Estimates, from a fitted model

For each compound: ML-estimated hardness [GPa]; ML-estimated formation enthalpy [eV/atom]; ML-estimated elastic modulus E [GPa]; ML-estimated Debye temperature [K]
barium silicide (Ba3Si2): 2.09, -0.47, 38, 181
F2RuS: 4.81, -1.37, 70, 291
cubic Ta0.6Nb0.4 intermetallic (space group Im-3m): 1.03, -0.05, 140, 254
orthorhombic barium sodium silicide (BaNa2Si) (space group Pmmn): 1.38, -0.23, 29, 225
vanadium chromium nitride (V0.97Cr0.03N): 14.0, -1.14, 390, 744
copper bismuth telluride (CuBiTe2): 1.06, -0.20, 44, 159
ZrCo4Si2: 11.9, -0.63, 270, 515
yttrium germanide (Y3Ge2): 4.66, -0.94, 130, 323
VNbMoTi: 4.25, -0.09, 140, 342
Ti0.24V0.17Zr0.17Mn0.17Co0.153Dy0.017Fe0.08: 6.7, -0.25, 150, 361
ytterbium chromium boride (YbCr2B6): 21.8, -0.58, 420, 771
MgSi0.92Se0.08N2Yb0.02O0.03: 14.8, -1.38, 240, 801
indium lead sulfide (In4PbS8): 1.93, -0.65, 58, 231
Ti0.82Ta0.1In0.75Al0.33 (space group P4/mmm): 3.39, -0.30, 160, 353
cubic HfSnPt2 intermetallic (space group Fm-3m): 3.74, -0.95, 110, 182
C2CsO6Y: 3.61, -2.39, 54, 311
monoclinic O4SbSc (space group C2/m): 9.2, -2.65, 230, 581
NbIn3 intermetallic: 1.82, -0.09, 140, 302
In0.98Au0.02 intermetallic: 0.321, -0.04, 20, 120
Hf5Ge4: 6.9, -0.79, 200, 314
C5Pd3Si2: 12.9, 0.15, 170, 402
nickel oxide (Ni23O6): 3.35, -0.33, 180, 376
Na1.99Cu0.01Zn0.88Fe0.12SnS4: 1.65, -0.98, 32, 233
Si0.98Ge0.02C: 29.2, -0.36, 440, 1097
GeRb3S3: 1.08, -1.24, 26, 188
Pt0.003Au0.027As1.94Te2.94: 1.37, -0.05, 48, 179
B4SmTi: 20.5, -0.85, 420, 835
AgGa2GeLiS6: 3.50, -0.80, 53, 282
titanium boride (TiB12): 32.8, -0.23, 460, 1082
aluminum iron sulfide (Al2FeS4): 3.76, -1.15, 78, 366
Ag3As2Na6Sb: 1.50, -0.39, 37, 216
La4MgMo intermetallic: 1.67, -0.06, 49, 172